{"compound": "C2F2O6SrZn2", "space_group": "Cmcm", "system": "O_F center, at the chemical potential limit most favorable to the defect", "method": "ML-r2SCAN with HSE06 band edges", "remark": "further charges may be stable", "formation energy at the VBM for charge state 0 [eV]": 1.8}
{"compound": "SSeSn", "space_group": "P3m1", "system": "Al_Sn center, at the chemical potential limit most favorable to the defect", "method": "ML-r2SCAN+rVV10 with HSE06 band edges", "remark": "further charges may be stable", "formation energy at the VBM for charge state 0 [eV]": 1.1}
{"compound": "AlBK2Se4", "space_group": "P-1", "system": "V_K center, at the chemical potential limit most favorable to the defect", "method": "ML-r2SCAN with HSE06 band edges", "remark": "further charges may be stable", "formation energy at the VBM for charge state 0 [eV]": 0.8}
{"compound": "Bi2Mg2Rb", "space_group": "P-3m1", "system": "Al_Mg center, at the chemical potential limit most favorable to the defect", "method": "ML-r2SCAN+rVV10 with HSE06 band edges", "remark": "further charges may be stable", "formation energy at the VBM for charge state 0 [eV]": 0.8}
{"compound": "ordered Mg0.5Cd0.5Te0.25S0.75", "space_group": "C2", "system": "V_Cd center, at the chemical potential limit most favorable to the defect", "method": "ML-r2SCAN+rVV10 with HSE06 band edges", "remark": "further charges may be stable", "formation energy at the VBM for charge state 0 [eV]": 2.6}
{"compound": "CuNbS3", "space_group": "Pnma", "system": "Ni on Cu's site, in the growth that favours it most", "method": "ML-r2SCAN with HSE06 band edges", "remark": "further charges may be stable", "formation energy at the VBM for charge state 0 [eV]": 0.5}
{"compound": "ordered Mg0.25Cd0.75Te", "space_group": "Amm2", "system": "Li_Mg center, at the chemical potential limit most favorable to the defect", "method": "ML-r2SCAN+rVV10 with HSE06 band edges", "remark": "further charges may be stable", "formation energy at the VBM for charge state 0 [eV]": 1.1}
{"compound": "SnMgAlSb3", "space_group": "Imm2", "system": "Mg vacancy, in the growth that favours it most", "method": "ML-r2SCAN+rVV10 with HSE06 band edges", "remark": "further charges may be stable", "formation energy at the VBM for charge state 0 [eV]": 1.8}
{"compound": "BP", "space_group": "F-43m", "system": "Fe_B center, at the chemical potential limit most favorable to the defect", "method": "ML-r2SCAN with HSE06 band edges", "remark": "further charges may be stable", "formation energy at the VBM for charge state 0 [eV]": 2.7}
{"compound": "HgGa4Sb4Te", "space_group": "R3m", "system": "Te on Sb's site, in the growth that favours it most", "method": "ML-r2SCAN+rVV10 with HSE06 band edges", "remark": "further charges may be stable", "formation energy at the VBM for charge state 0 [eV]": 0.7}
{"compound": "N6ScY5", "space_group": "C2/m", "system": "C_N center, at the chemical potential limit most favorable to the defect", "method": "ML-r2SCAN with HSE06 band edges", "remark": "further charges may be stable", "formation energy at the VBM for charge state 0 [eV]": 1.1}
{"compound": "Al4O8Ti", "space_group": "C2/m", "system": "vanadium at the titanium position, at the chemical potential limit most favorable to the defect", "method": "ML-r2SCAN with HSE06 band edges", "remark": "further charges may be stable", "formation energy at the VBM for charge state 0 [eV]": 0.0}
{"compound": "Ga2GeO5", "space_group": "P6/m", "system": "Sb on Ge's site, in the growth that favours it most", "method": "ML-r2SCAN with HSE06 band edges", "remark": "further charges may be stable", "formation energy at the VBM for charge state 0 [eV]": 1.7}
{"compound": "AlGeP", "space_group": "P3m1", "system": "Pd_P center, at the chemical potential limit most favorable to the defect", "method": "ML-r2SCAN with HSE06 band edges", "remark": "further charges may be stable", "formation energy at the VBM for charge state 0 [eV]": 1.7}
{"compound": "InO3Y", "space_group": "P6_3cm", "system": "O_i center, at the chemical potential limit most favorable to the defect", "method": "ML-r2SCAN with HSE06 band edges", "remark": "further charges may be stable", "formation energy at the VBM for charge state 0 [eV]": 2.5}
{"compound": "AlGaAs2", "space_group": "P-4m2", "system": "Al vacancy, in the growth that favours it most", "method": "ML-r2SCAN with HSE06 band edges", "remark": "further charges may be stable", "formation energy at the VBM for charge state 0 [eV]": 3.1}